# Learned estimates of DFT results for materials that may not exist

We ran ML-DFT-r2SCAN on YRu2Ga2 in I4/mmm and found that its lowest plasmon is 15.3 eV.
We ran ML-DFT-r2SCAN on AuS13 in C2/m, monoclinic and found that its lowest plasmon is 10.2 eV.
When Y2Zn3Co5Ni15 in R3m, rhombohedral is calculated with ML-DFT-r2SCAN, the lowest plasmon is 11.1 eV.
When Nd2NiC4 in Ibam, orthorhombic is calculated with ML-DFT-r2SCAN, the lowest plasmon is 14.5 eV.
When BaRh2AsPo in Cmcm, orthorhombic is calculated with ML-DFT-r2SCAN, the lowest plasmon is 12.6 eV.
We ran ML-DFT-r2SCAN on Nd2O2Sn in Immm, orthorhombic and found that its lowest plasmon is 3.3 eV.
We ran ML-DFT-r2SCAN on FRhAuGa in P4/nmm, tetragonal and found that its lowest plasmon is 12.7 eV.
When Sc2Ir5Ge in Pbam, orthorhombic is calculated with ML-DFT-r2SCAN, the lowest plasmon is 14.9 eV.
When Ac2MnAl9Si3Mo4 in P3m1 is calculated with ML-DFT-r2SCAN, the lowest plasmon is 16.2 eV.
When Y2Mg3Ga in R-3m, rhombohedral is calculated with ML-DFT-r2SCAN, the lowest plasmon is 12.2 eV.
We ran ML-DFT-r2SCAN on Pt3Zn4Al in P4/mmm, tetragonal and found that its lowest plasmon is 15.6 eV.
When TiH2Te2 in C2/m, monoclinic is calculated with ML-r²SCAN+rVV10, the lowest plasmon is 14.0 eV.